Approximate values: calculated results with some random noise added.

Here the valence-band edge of the first layer above that of the second layer for the InSb/In0.9375Ga0.0625As0.125Sb0.875 heterojunction, coherently strained to (001)-oriented InAs0.125Sb0.875 (remark: a layer has next to no gap) is given by approximate HSE06 with spin–orbit coupling as about 0.0 eV.
Approximate HSE06 with spin–orbit coupling puts the valence-band edge of the first layer above that of the second layer for the InxGa1−xAs (x = 0.8125)/GaAs1−xSbx (x = 0.6875) heterojunction, coherently strained to (001)-oriented In0.6875Ga0.3125As at -0.3 eV.
Approximate dielectric-dependent hybrid with spin–orbit coupling puts the valence-band edge of the first layer above that of the second layer for the β-(AlxGa1−x)2O3 (x = 0.375)/β-(AlxGa1−x)2O3 (x = 0.75) heterojunction, coherently strained to (−201)-oriented β-Al0.75Ga1.25O3 (remark: this method failed a lab check: barrier for holes) at 0.22 eV.
Next is the β-(AlxGa1−x)2O3 (x = 0.25)/β-Al0.75In0.5Ga0.75O3 heterojunction, coherently strained to (010)-oriented β-Ga2O3 (remark: this method failed a lab check: barrier for holes), where approximate dielectric-dependent hybrid with spin–orbit coupling puts the valence-band edge of the first layer above that of the second layer at about -0.01 eV.
The approximate HSE06 with spin–orbit coupling prediction for the valence-band edge of the first layer above that of the second layer of the In0.3125Al0.6875As0.375P0.625/AlAs heterojunction, coherently strained to (001)-oriented GaAs is -0.25 eV.
In the case of the β-AlInxGa1−xO3 (x = 0.25)/β-Al0.25In0.25Ga1.5O3 heterojunction, coherently strained to (010)-oriented β-Al0.25In0.25Ga1.5O3 (remark: this method failed a lab check: barrier for holes), the valence-band edge of the first layer above that of the second layer from approximate dielectric-dependent hybrid with spin–orbit coupling is 0.1 eV.
With the approximate HSE06 with spin–orbit coupling functional, the valence-band edge of the first layer above that of the second layer for Zn0.5Mg0.5Se/Ge on Ge(110) works out to about -1.9 eV.
This section concerns the InxGa1−xSb (x = 0.125)/AlxGa1−xSb (x = 0.375) heterojunction, coherently strained to (001)-oriented GaSb, whose valence-band edge of the first layer above that of the second layer in approximate HSE06 with spin–orbit coupling is 0.16 eV.
